Output of a DFT surrogate for materials that may not exist (not calculations)

According to ML-r2SCAN+rVV10, Pm-3m NbIr3(100) on I4/mcm AgAuF4(100) has a shortest distance across of 1.93 Å. According to ML-r2SCAN+rVV10, SiBAlON glass (28.4 at.% Si, 11.3 at.% B, 2.1 at.% Al, 21 at.% O and 37.3 at.% N) (remark: a learned potential made the glass) has a mean coordination of the cations of 3.72. At the ML-r²SCAN level, NiAg4Sb2 (R-3m) shows a Poisson ratio of 0.415. According to ML-r²SCAN, Al7Cu4S12 (C2/m) has a formation energy with spin-orbit coupling of -0.95 eV/atom. At the ML-r²SCAN level, BaMg5Sn2 (R3) shows a formation energy with spin-orbit coupling of -0.28 eV/atom. According to ML-r2SCAN+rVV10, Rb2SbOF5 (I4mm) (at 300 K) has a median speed (heat carriers) of 1.73 km/s. At the ML-r2SCAN+rVV10 level, PtGeSe4 (C2/m) (at 300 K) shows a median speed (heat carriers) of 2.49 km/s. At the ML-r2SCAN+rVV10 shifted to the HSE06 gap level, Sr6Cd2Sb3I7 (I-42m) shows an onset of direct absorption at 10 per μm of 2.55 eV. According to ML-r²SCAN, Np3Si4Mo2Pd3 (Pnma) has a resistivity times mean free path along best axis of 28.4 ×10⁻¹⁶ Ω m². According to ML-r²SCAN, Sc2BeAg (Fm-3m) has an absorption of a small sphere in water (700 to 1350 nm) of 10.0 μm²/μm³. At the ML-r²SCAN level, ZrTa2TiReMo2Os (P-6m2) shows a resistivity times mean free path of 11.6 ×10⁻¹⁶ Ω m². At the ML-r²SCAN level, a (001) slab of Mg2ZnSbN (P4/mmm) shows a tensile surface stress averaged over directions of 1.72 N/m. According to ML-r2SCAN+rVV10, Zr5TiSi4 (P6_3/mmc) has a density of 5.65 g/cm³. At the ML-r²SCAN level, Ti5NbAl4Ir2Rh2 (F-43m) shows an elastic constant (C11) of 286 GPa. According to ML-r²SCAN, La3MgIn2Ga2 (Cmcm) has an absorption of a small sphere in water (400 to 700 nm) of 16.3 μm²/μm³. According to ML-r2SCAN shifted to the HSE06 gap, LiRhF4 (P2_1/c) has a birefringence at 589 nm of 0.114.